Q: What does ML-r2SCAN give for Ba8In3 [C2/m, No. 12]?
A: The elastic constant C33 is 28 GPa.

Task: estimate the ML-r2SCAN result for Ru4SnSi3 [Pm].
Answer: elastic constant C33 310 GPa

Task: estimate the ML-r2SCAN result for CaLa2Zn13Ge2Au [P-3m1, No. 164].
Answer: elastic constant C33 123 GPa

Q: What does ML-r2SCAN+U give for Ba3Y7V3O22 [P1, No. 1]?
A: The elastic constant C33 is 163 GPa.

Q: What does ML-r2SCAN give for MgPdGa [Imma, No. 74]?
A: The elastic constant C33 is 191 GPa.

Q: What does ML-r2SCAN give for V2Si2Ni2O11 [P-1]?
A: The elastic constant C33 is 220 GPa.

Q: What does ML-r2SCAN give for Ta6Al2InC6 [P1, No. 1]?
A: The elastic constant C33 is 366 GPa.

Q: What does ML-r2SCAN+rVV10 give for Ga5P2N3 [Immm, No. 71]?
A: The elastic constant C33 is 252 GPa.

Task: estimate the ML-r2SCAN result for LaPd2Al4Sn [P4/nmm, No. 129].
Answer: elastic constant C33 148 GPa

Task: estimate the ML-r2SCAN+rVV10 result for Pt2SeS3 [C2/m].
Answer: elastic constant C33 117 GPa

Q: What does ML-r2SCAN give for Sc5CuPt4 [P4/mmm, No. 123]?
A: The elastic constant C33 is 190 GPa.

Task: estimate the ML-r2SCAN result for NbFe2Mo2 [R-3m, No. 166].
Answer: elastic constant C33 334 GPa